These calculated values have been blurred a little, so none is exact.

Approximate r2SCAN+rVV10 with HSE06 band edges | SnSe(010) (Cmcm) deposited on ThCl4(001) (I41/amd) | conduction offset (film less substrate) | about -1.32 eV
Approximate r2SCAN+rVV10 with HSE06 band edges | GaPO4(0001) (P3121) deposited on CaSnO3(0001) (R-3) | conduction offset (film less substrate) | about 1.4 eV
For ZrSe3(001) (P21/m) deposited on KBrO3(11-20) (R3m), the approximate r2SCAN+rVV10 with HSE06 band edges conduction offset (film less substrate) is -2.4 eV.
In the case of Al6Ge5(10-11) (R-3c) deposited on ZrS2(0001) (P-3m1), the conduction offset (film less substrate) from approximate r2SCAN+rVV10 with HSE06 band edges is about 0.0 eV.
Result for GeTe(100) (Fm-3m) deposited on Gd2O3(110) (Ia-3) (remark: 4f levels left out), approximate r2SCAN+rVV10 with HSE06 band edges level, conduction offset (film less substrate): -1.72 eV.
Question: For MoS2(0001) (P63/mmc) deposited on BaF2(111) (Fm-3m), what is the conduction offset (film less substrate) in approximate r2SCAN+rVV10 with HSE06 band edges? Answer: about -4.01 eV.
Here the conduction offset (film less substrate) for Pnma SnS(100) on R-3m MgAl2Se4(0001) is given by approximate r2SCAN+rVV10 with HSE06 band edges as -0.08 eV.
